Machine-learning estimates for possibly hypothetical materials

IrNiRbF₆ (Imma) was studied in ML-r2SCAN+U shifted to the HSE06 gap, where its estimated offset of the absorption onset above the band gap equals 0.26 eV.

TlFeTi₂O₆ (P1̄) was studied in ML-r2SCAN+U shifted to the HSE06 gap, where its estimated offset of the absorption onset above the band gap equals 0.13 eV.

Within ML-r2SCAN+rVV10 shifted to the HSE06 gap, ThSeS (P1) is found to have an estimated offset of the absorption onset above the band gap of 0.95 eV.

BiLi₆KO₆ (R3̄m) was studied in ML-r2SCAN shifted to the HSE06 gap, where its estimated offset of the absorption onset above the band gap equals 0.40 eV.

CuZnMgF6 (P42nm) was studied in ML-r2SCAN+U shifted to the HSE06 gap, where its estimated offset of the absorption onset above the band gap equals 0.15 eV.

RbIO4 (Pnma) was studied in ML-r2SCAN shifted to the HSE06 gap, where its estimated offset of the absorption onset above the band gap equals 0.35 eV.

Within ML-r2SCAN+rVV10 shifted to the HSE06 gap, C₁₅H₁₂F₂Se (P1̄) is found to have an estimated offset of the absorption onset above the band gap of 0.06 eV.

Within ML-r2SCAN shifted to the HSE06 gap + SOC, Ga₂CaBr₈ (C2/m) is found to have an estimated offset of the absorption onset above the band gap of 0.09 eV.

Within ML-r2SCAN shifted to the HSE06 gap, InLiTe₂O₈ (C2/c) is found to have an estimated offset of the absorption onset above the band gap of 0.51 eV.

RbFeAl₆Si₂O₁₈B₂ (Pmc2₁) was studied in ML-r2SCAN+U shifted to the HSE06 gap, where its estimated offset of the absorption onset above the band gap equals 0.27 eV.

Within ML-r2SCAN shifted to the HSE06 gap, Na₈Si₇O₁₈ (Cmc2₁) is found to have an estimated offset of the absorption onset above the band gap of 0.69 eV.

Within ML-r2SCAN+U shifted to the HSE06 gap, MoTaSr₂O₆ (Fm3̄m) is found to have an estimated offset of the absorption onset above the band gap of 1.46 eV.

CdCaAs₄O₁₂ (C2/c) was studied in ML-r2SCAN shifted to the HSE06 gap, where its estimated offset of the absorption onset above the band gap equals 0.37 eV.

PbAgSbF₆ (P4₃) was studied in ML-r2SCAN shifted to the HSE06 gap, where its estimated offset of the absorption onset above the band gap equals 0.18 eV.

MoBe₂TlF₈ (R3̄) was studied in ML-r2SCAN+U shifted to the HSE06 gap, where its estimated offset of the absorption onset above the band gap equals 0.83 eV.

W₂Ag₆O₇ClF₃ (P2₁/m) was studied in ML-r2SCAN shifted to the HSE06 gap, where its estimated offset of the absorption onset above the band gap equals 0.69 eV.

Within ML-r2SCAN shifted to the HSE06 gap, LiLu(CN2)2 (P21/m) is found to have an estimated offset of the absorption onset above the band gap of 0.47 eV.

Within ML-r2SCAN shifted to the HSE06 gap, LaNaS₂O₈ (P1̄) is found to have an estimated offset of the absorption onset above the band gap of 0.09 eV.

Within ML-r2SCAN+rVV10 shifted to the HSE06 gap, RbZnInF6 (P312) is found to have an estimated offset of the absorption onset above the band gap of 0.87 eV.

Within ML-r2SCAN shifted to the HSE06 gap, Cd₂MgCs₃F₉ (P3̄m1) is found to have an estimated offset of the absorption onset above the band gap of 0.63 eV.

ZrCl₂Br₂ (P2/c) was studied in ML-r2SCAN+rVV10 shifted to the HSE06 gap, where its estimated offset of the absorption onset above the band gap equals 0.10 eV.

Within ML-r2SCAN shifted to the HSE06 gap, NaInF4 (Cmmm) is found to have an estimated offset of the absorption onset above the band gap of 0.37 eV.

Within ML-r2SCAN shifted to the HSE06 gap, Cs2BeMg2O4 (C2/m) is found to have an estimated offset of the absorption onset above the band gap of 0.37 eV.

Within ML-r2SCAN shifted to the HSE06 gap + SOC, PbHgCs₂ (Cmcm) is found to have an estimated offset of the absorption onset above the band gap of 0.18 eV.